Provenance: each value below was estimated by a machine-learned model emulating the named method, and none was calculated or measured. Some random noise has been added.

The ML-hybrid DFT (HSE06) functional places the binding energy Eb (neutral defects, positive = bound) for In on Ga's site next to interstitial Ni in zinc-blende GaAs (F-43m) at 0.4 eV.
[ML-hybrid DFT (HSE06)] The pairing energy for neutral pair from neutral constituents (positive if bound) for a Mn–As defect pair (Mn_i–As_O) in θ-Al2O3 (C2/m, monoclinic) is about 4.27 eV.
ML-hybrid DFT (HSE06) | Ge incorporated on the B sublattice adjacent to a N interstitial defect in cubic BAs (F-43m) | binding energy (positive if they attract) (between neutral defects) | about 1.27 eV
The ML-hybrid DFT (HSE06) value of the Eb (neutral defects, energy released on pairing) for a vacant O site neighboring an Y-for-Ga substitution in monoclinic gallia is about -0.09 eV.
The table lists the ML-hybrid DFT (HSE06) binding energy (energy released when two neutral defects form a neutral pair) for the nearest-neighbour pair of a single vanadium atom replacing Te and the Sn_Te substitutional defect in single-layer MoTe2 as 1.0 eV.
For the binding energy of the complex (energy cost of separating the pair) for neutral defects of a bismuth-on-silicon substitution next to a vanadium-on-silicon substitution in 4H-SiC, ML-hybrid DFT (HSE06) yields 0.9 eV.
